Learned estimates of DFT results for materials that may not exist.

When CoNiBe2 (#225) is calculated with ML-DFT-PBEsol, the intrinsic resistivity at 300 K is 3.6 uOhm cm.

When the (001) surface of DyMoRuGe2 (#129) is calculated with ML-DFT-r2SCAN, the work function Φ is 2.9 eV.

We ran ML-DFT-r2SCAN on an isolated Ti impurity in yttrium (#194) and found that its E_sol relative to the pure solute element is 0.8 eV.

We ran ML-DFT-r2SCAN on Ca3NiC4 (#12) and found that its bulk modulus K is 74 GPa.

We ran ML-RPBE on the (010) surface of FeSe6In3 (#11) and found that its CO adsorption energy (RPBE) is -0.2 eV.

We ran ML-r²SCAN+rVV10 on CoRhAl2 (#225) and found that its shear modulus μ is 111 GPa.

We ran ML-DFT-r2SCAN on amorphous Al55Si37Ta8 oxide (remark: a learned potential made the glass) and found that its formation energy E_f is -3.0 eV per atom.

We ran ML-DFT-HSE06 on CaPtO3 (#182) and found that its predicted Eg is 3.9 eV.

We ran ML-r²SCAN, quasi-harmonic to first order on ordered W0.5Mo1.5N3 (#12) and found that its average linear CTE at 300 K (r2SCAN) is 4 10⁻⁶/K.

When crystalline HfNbC2 on amorphous Al2O3 with 7 O/nm² between them is calculated with ML-DFT-r2SCAN (remark: a learned potential made the glass), the work of separation with slabs frozen at the interface geometry is 1.9 J/m^2.

We ran ML-DFT-r2SCAN on CoW23N48 (#5) and found that its bulk modulus K is 93 GPa.

We ran ML-r²SCAN+rVV10 on La2AsS3 (#15) and found that its E_f is -2.0 eV per atom.